# Predictions of a model fitted to DFT for known or invented materials

According to ML-r2SCAN+rVV10 with HSE06 band edges, the hexagonal Ru(10-10)/orthorhombic PbBr2(100) contact (remark: this method failed a lab check) has an electron barrier height of 1.44 eV.
According to ML-r2SCAN+rVV10, BL Pb3Sb2Te6 (remark: this method failed a lab check) has a work of separation W_sep of 0.328 J m⁻².
At the ML-r2SCAN meta-GGA level, Al–La–O–N glass (33.9 at.% Al, 11.3 at.% La, 29.1 at.% O and 25.8 at.% N) (remark: a learned potential made the glass) shows a total dielectric constant (electronic + ionic) of 14.7.
At the ML-r2SCAN+rVV10 level, V_Ta^{0} in ZnTa4S8 (P6_3/mmc) (Ta-rich) shows an E_f of 4.57 eV.
According to ML-r2SCAN meta-GGA, v_O^{0} in RbZn2VMoO8 (P-1) (O-rich) has an E_f of 4.13 eV.
According to ML-r2SCAN+rVV10, the Si-terminated CoSi(111)–Cr(110) interface (remark: this method failed a lab check) has a W_sep of 4.11 J m⁻².
At the ML-r2SCAN+rVV10 level, GaGeAsS glass (atomic ratio Ga:Ge:As:S = 17:15:32:36) (remark: a learned potential made the glass) shows a Young's modulus E of 39.1 GPa.
At the ML-r2SCAN+rVV10 level, Ag(100)/ML antimonene shows a Wad (unrelaxed) of 0.89 J m⁻².
According to ML-r2SCAN with HSE06 band edges, Nb_Ti in ordered inverse spinel dizinc titanate (remark: further charges may be stable) has a transition level ε(0/−1) measured from the VBM of 4.07 eV.
According to ML-r2SCAN and r2SCAN+rVV10, DyEr3N2O3 (P-1) has a static dielectric constant κ of 19.1.
At the ML-r2SCANh level, SiSn3O8 (P2) (remark: without LO-TO splitting) shows a highest-frequency Γ mode without LO–TO splitting of 859 cm-1.
According to ML-r2SCAN meta-GGA, Mg6ZnIn11Ga3Ag (P-6m2) has an E_form of -0.03 eV atom⁻¹.